Machine-learning estimates (not first-principles results):

ZrCuZnSi [Pmmm] was studied in ML-r2SCAN, where its imaginary dielectric function ε_2 (interband only) at 0.75 eV equals 24. BaBe11Ag intermetallic [C2/m, no. 12] was studied in ML-r2SCAN, where its imaginary dielectric function ε_2 (interband only) at 0.75 eV equals 42. Ho3AlC [Pm-3m] was studied in ML-r2SCAN, where its imaginary dielectric function ε_2 (interband only) at 0.75 eV equals 21. Within ML-r2SCAN, Ta3V3Fe4 intermetallic [Amm2, no. 38] is found to have an imaginary dielectric function ε_2 (interband only) at 0.75 eV of 64.